Machine-learned estimates follow: all values approximate what the named method would give, and none is a calculation or measurement. Some random noise has been added.

Within the ML-estimated r2SCAN+rVV10 approximation, the relaxed separation work for Re (0001) bonded to SnO₂ (101) (rutile type) with N impurities at 3.7e14 cm⁻² in between (remark: this method failed a lab check: a work of adhesion's change between two substrates) takes the value about 2.0 J/m².
With ML-estimated r2SCAN+rVV10, the work of separation for the Al (111)/Zr-ended ZrB₂ (0001) (aluminium diboride type) interface after the addition of Mg impurities at 6.6e14 cm⁻² (remark: this method has passed no lab check, and failed one on pairs that react) is about 2.5 J/m².
ML-estimated HSE puts the binding energy Eb (energy released on pairing) for neutral defects for a C–Mo defect pair (Cᵢ–Moᵢ) in wurtzite beryllia at about 5.9 eV.
For the S_Si substitutional defect at the interface of Si (001) with an overlayer of W (remark: an idealized interface), the interface segregation energy at the ML-estimated r²SCAN level of theory is -2.1 eV.
For the nearest-neighbour pair of substitutional Pt on the Mo site and the O_Se substitutional defect in monolayer MoSe₂, ML-estimated HSE gives the neutral-state binding energy as 0.44 eV.
We consider the Ba (110)/VC (110) (rock salt type) interface after the addition of Cl impurities at 4.6e14 cm⁻² (remark: this method has passed no lab check, and failed one on pairs that react), for which the ML-estimated r2SCAN+rVV10 relaxed separation work (lower of the values for leaving the impurity on the film or on the substrate) is 2.65 J/m².
For the best-site segregation energy for an interface between HfIr₃ (relaxed from COD 1522740) and Si (111) containing C on a host lattice site (remark: an idealized interface), the ML-estimated r²SCAN value is -0.6 eV.
In ML-estimated HSE, the binding energy of the complex for neutral defects (energy released on pairing) associated with interstitial Au next to interstitial Hf in cubic BAs (F-43m) is about 2.2 eV.
Within the ML-estimated r²SCAN approximation, the segregation energy per dopant atom for an interface between Eu and Ge (001) containing a single Si atom replacing Ge (remark: an idealized interface) takes the value -0.33 eV.
For a system consisting of the complex formed when an extra Ag atom between lattice sites joins a vacancy with two Ga on neighbouring lattice sites in germanium (Ge), the ML-estimated HSE trapping energy (energy released when the neutral cluster binds one more neutral interstitial) is 3.52 eV.
For the Al_Ge substitutional defect at the junction of TiSi₂ and Ge (001) (remark: an idealized interface), we find the ML-estimated r²SCAN bulk-to-interface transfer energy (dopant energy at the best interface site minus that in the semiconductor) to be about -0.7 eV.
We report the ML-estimated HSE total binding energy for a cluster of one P and two Sb substituted next to a vacancy in diamond-cubic Ge (Fd3̄m, no. 227) (remark: all defects neutral) as 4.3 eV.
If ML-estimated r²SCAN is used for substitutional Sb on the Ge site at the Bi/Ge (111) interface (remark: an idealized interface), the resulting dopant segregation energy (positive if the dopant prefers the semiconductor interior to every interface site) is -0.74 eV.
